Estimates from a network trained on simulations for possibly hypothetical materials:

With ML-DD-RSH-CAM, we obtain for a Mg dopant on an In site in InCuSiS4 (space group I-4) (remark: further charges may be stable) a (0/−1) acceptor level above the valence band of 1.18 eV.

Calculations on Cu3Au(111) on YPO4(100) (zircon structure) with ML-r2SCAN+rVV10 (remark: this method failed a lab check) yield an interfacial work of separation of 0.71 J m⁻².

With ML-r²SCAN, we obtain for Nb3Na3Si2O13 (space group P1) a hole effective mass of 5.6 m₀.

With ML-r2SCAN with HSE06 band edges, we obtain for a native O interstitial in ordered YTa0.4Nb0.6CrO7 (space group P-1) (at the defect's most favorable μ limit) (remark: further charges may be stable) a formation energy for E_F in the middle of the band gap of 2.17 eV.

Calculations on double-layer FeMnTeO6 with ML-r2SCAN+rVV10 (remark: this method failed a lab check) yield a work of adhesion of 0.456 J m⁻².

Calculations on Ti20Sr3O40 (space group C2/m) with ML-r2SCAN+U yield a m_e* of 12.0 m₀.

Calculations on SmOF (space group P4/nmm) with ML-r²SCAN yield a static relative permittivity of 13.4.

Calculations on Cu3IrMn4 (space group P63/mcm) with ML-r²SCAN yield a modulus of rigidity of 64 GPa.